Estimates, from a fitted model

Each compound, then its ML-estimated band gap [electron volts]
VW$_2$S$_4$ (space group C2/m), 0.50
Ca$_3$Cd$_9$Sn$_6$As$_{16}$, 0.46
Cs$_2$NiSnSe$_4$, 1.09
RbCu$_7$(TeO$_4$)(SeO$_4$)$_5$Br, 2.47
SrHgSiSe4, 2.59
CrFeMnO4, 1.77
InAs0.01P0.99, 1.36
CoBiS$_3$, 0.67
EuRh$_{0.04}$Ir$_{3.96}$In$_2$Ge$_4$, 0.23
GaSb0.17As0.83, 0.99
CsHf2InS6, 2.17
KAs$_2$I$_3$O$_{13}$, 3.90
rubidium lead trichloride (RbPbCl$_3$), 3.19
Rb$_{0.1}$K$_{0.9}$TbS$_2$, 3.73
VCdHO4, 3.20
Nd3CuGeS7, 2.44
La$_2$Ge$_{0.51}$Si$_{0.49}$Se$_5$, 1.88
SnAsH$_7$C$_5$SSe$_4$, 2.00
In$_7$H$_3$Se$_{12}$, 1.82
La$_5$Cu$_{5.3805}$Fe$_{0.9495}$S$_7$O$_4$, 1.67
Fe$_{0.6025}$Sc$_{1.8075}$Al$_{0.35}$O$_4$, 2.91
Rb$_4$Hf$_3$Se$_{14}$, 1.92
Ba$_3$F$_3$BiSe$_3$ (space group C2/m), 1.56
HgTeF, 1.67
Sr$_4$NaGe$_3$S$_{10}$Cl, 2.98
Cs$_2$SnBr$_{0.39}$Cl$_{5.61}$, 4.29
Mg$_{0.51}$Sr$_{1.49}$ZnWO$_6$, 3.67
Pb2.6S0.4O4 (space group Pbam), 3.07
KCdPbO3F, 2.54
Cs$_4$Ge(TaSe$_3$)$_4$ (space group Pca2$_1$), 0.97
Li$_2$In$_2$SnSe$_6$, 2.06
Ge$_4$Te$_{2.4}$S$_{0.6}$Se, 0.70